Estimates from a network trained on simulations for materials that may not exist (not simulated directly).

compound & space group & theory & Drude plasma energy ħΩ_p [eV] \\
\hline
AlTh₃ & #62 & ML-r²SCAN & 2.74 \\